A machine-learned model estimated all of the following values to approximate the stated functional; they are not calculations or measurements. Some random noise has been added.

The binding energy (positive if they attract) (between neutral defects) for Ag(Sc)-Sb(Sc) in cubic Sc2O3 (Ia-3), according to ML-HSE06, is 5.5 eV.
For a pair made of substitutional gallium on the zirconium site and substitutional yttrium on the zirconium site in monoclinic zirconium dioxide, the pair binding energy (positive if bound) for neutral pair from neutral constituents at the ML-HSE06 level of theory is about 0.4 eV.
Note that the ML-HSE06 binding energy of the complex (energy cost of separating the pair) for neutral defects for the Y–Y complex (Y_{Hf}–Y_{Zr}) in monoclinic HfZrO4 (Pc, no. 7, ordered arrangement of the alloy atoms) is 0.72 eV.
Based on ML-HSE06, the binding energy (positive if they attract) (between neutral defects) for Cr on the Zn site next to Nb in an interstitial position in zinc blende ZnSe is estimated at 2.6 eV.
ML-HSE06 | Si(O)–P(La) in rhombohedral AlLaO3 | binding energy (positive if they attract) (between neutral defects) | 6.1 eV
The predicted pairing energy (positive if bound) for neutral defects for Li on Hf's site next to Sr on Hf's site in HfO2 (Pca21), using ML-HSE06, is 0.29 eV.
With the ML-HSE06 functional, the binding energy Eb for neutral pair from neutral constituents (positive means attraction) for a nearest-neighbor Pd_i–Te_O pair in θ-alumina works out to 0.4 eV.
For reference, the ML-HSE06 pairing energy for neutral defects (isolated defects minus complex) for interstitial Co next to interstitial Ta in 2H-WSe2 (P63/mmc) is about 1.2 eV.
In the case of vanadium substituting for Zn adjacent to W substituting for Zn in zinc telluride, the E_bind (neutral defects, positive if bound) from ML-HSE06 is about 0.9 eV.
The ML-HSE06 pair binding energy (> 0 is attractive) for neutral defects for C on Ge's site next to Si on Ge's site in alpha-quartz GeO2 (P3121) is 0.98 eV.
Going by ML-HSE06, the binding energy (positive if they attract) (between neutral defects) for Br on O's site next to N on O's site in α-Al2O3 (R-3c) should be about 5.3 eV.
This section concerns the (W_i–Cd_N) defect complex in disilicon dinitride oxide (#36), whose binding energy (positive if they attract) (between neutral defects) in ML-HSE06 is 4.3 eV.
The value we adopt for the ML-HSE06 binding energy E_b (positive means attraction) for neutral defects of the vacancy–F complex (V_In–F_i) in CuAu-type InGaAs2 (atomically ordered alloy) is about 1.2 eV.
When the (Nb_Ca–Ni_Ca) defect complex in cubic CaF2 (Fm-3m, No. 225) is treated with ML-HSE06, the E_bind (neutral defects, isolated defects minus complex) is 1.41 eV.
The pair binding energy (neutral charge states, negative if unbound) for an added ruthenium atom on top of the layer and ruthenium on the W sublattice in adjacent positions in the 1L WSe<sub>2</sub> lattice, according to ML-HSE06, is 2.7 eV.
Note that the ML-HSE06 E_bind for neutral pair from neutral constituents (positive means attraction) for Co on Ce's site next to P on O's site in ceria (CeO2) is 5.2 eV.
Turning to a vacancy of S next to Mo on W's site in 2H-WS2 (P63/mmc), the ML-HSE06 association energy for neutral defects (energy cost of separating the pair) amounts to 0.35 eV.
